Estimated by a model fitted to DFT

{"formula": "diamond-cubic carbon", "case": "V_C-mediated H_C diffusion, q = +1", "xc": "ML-r2SCAN", "migration barrier [eV]": 4.12}
{"formula": "alpha-gallium nitride", "case": "La atom occupying a Ga lattice site neighboring an As atom occupying a Ga lattice site", "xc": "ML-HSE06", "association energy (energy released on pairing) for neutral defects [eV]": 0.47}
{"formula": "quartz (silica)", "sg": "P3₂21, trigonal", "case": "C interstitial neighboring an Y atom occupying a Si lattice site", "xc": "ML-HSE06", "association energy (energy released on pairing) for (Y_Si–Cᵢ)′′′ formed from Y_Si′ + Cᵢ′′ [eV]": -0.53}
{"formula": "zircon-type hafnium silicate", "case": "interstitial N diffusion, q = +1", "xc": "ML-estimated r2SCAN", "migration barrier [eV]": 1.83}
{"formula": "zinc-blende InP", "sg": "F-43m", "case": "Ge on In's site next to O on P's site", "xc": "ML-predicted HSE06", "remark": "shallow levels aren't counted", "trap level E_t − E_v (+/0) [eV]": 0.76}
{"formula": "tetragonal STO", "case": "Ge atom occupying a Ti lattice site neighboring a Ge atom occupying a Sr lattice site", "xc": "ML-HSE06", "association energy (energy released on pairing) for Fermi level at the host's own trapped hole's level [eV]": 0.06}
{"formula": "zinc-blende gallium arsenide", "case": "Ti atom occupying a Ga lattice site neighboring a Ga-on-As antisite", "xc": "surrogate HSE06", "association energy (energy released on pairing) for (Ga_As–Ti_Ga)× formed from Ga_As′ + Ti_Ga• [eV]": 0.81}
{"formula": "bixbyite indium(III) oxide", "sg": "Ia3̄, cubic", "case": "Zn atom occupying an In lattice site neighboring a Ni atom occupying an In lattice site", "xc": "ML-predicted HSE06", "association energy (energy released on pairing) for neutral defects [eV]": 0.76}
{"formula": "zinc-blende ZnS", "case": "V_Zn-mediated Be_Zn diffusion, q = -2", "xc": "surrogate r2SCAN", "migration barrier [eV]": 1.6}
{"formula": "beta-silicon nitride", "case": "Mg atom occupying a Si lattice site neighboring a Ga atom occupying a Si lattice site", "xc": "ML-HSE06", "association energy (energy released on pairing) for (Ga_Si–Mg_Si)′ formed from Ga_Si′ + Mg_Si× [eV]": 0.39}
{"formula": "wurtzite BeO", "sg": "P63mc", "case": "Ca on Be's site next to Te on O's site", "xc": "estimated HSE06", "association energy (energy released on pairing) for neutral defects [eV]": 0.7}
{"formula": "anatase titanium dioxide", "case": "La atom occupying a Ti lattice site neighboring a Fe atom occupying a Ti lattice site", "xc": "ML-predicted HSE06", "remark": "shallow levels aren't counted", "trap level E_t − E_v (0/-) [eV]": 1.24}
{"formula": "beta-Ga2O3", "sg": "C2/m", "case": "interstitial Cu next to interstitial Cu", "xc": "ML-HSE06", "association energy (energy released on pairing) for (Cuᵢ–Cuᵢ)•••• formed from Cuᵢ•• + Cuᵢ•• [eV]": -1}
{"formula": "m-zirconium dioxide", "case": "Cu interstitial neighboring a Ca atom occupying a Zr lattice site", "xc": "ML-predicted HSE06", "association energy (energy released on pairing) for neutral defects [eV]": 5.79}
{"formula": "3C-silicon carbide", "case": "V_C-mediated Ru_C diffusion, q = 0", "xc": "ML-r2SCAN", "migration barrier [eV]": 4.56}
{"formula": "zircon-type ZrSiO₄", "case": "interstitial vanadium diffusion, q = +2", "xc": "estimated r2SCAN", "migration barrier [eV]": 0.85}